Neural-network predictions for real and hypothetical materials (not simulated directly).

compound, space group, functional, refractive index
LiCu3Y2O6, "P63/mcm, #193", "ML-r²SCAN+U, of the electrons alone, at long wavelengths", 2.1
Sr2CoN2, "I4/mmm, #139", ML-DFT-HSE06, 2.4
Na2Hf3O6(O2), Pmmn, "ML-r²SCAN0, of the electrons alone, at long wavelengths", 1.7
AgScO2, "R-3m, #166", ML-DFT-r2SCAN, 2.3